Neural-network predictions for real and hypothetical materials (not simulated directly)

ML-r2SCAN run on Pd5Sn (P6/mmm) (remark: without LO-TO splitting) finished: highest zone-center phonon = 219 cm⁻¹
ML-r²SCAN+rVV10 run on BaSeS3 (Pna21) (remark: without LO-TO splitting) finished: highest zone-center phonon = 406 cm⁻¹